LaGaN2 (I-42d) / ML-r²SCAN / highest zone-centre LO frequency: 671 cm-1
CuSe3TiV (Imm2) / ML-r2SCAN+rVV10 / ω_p,min: 0.30 eV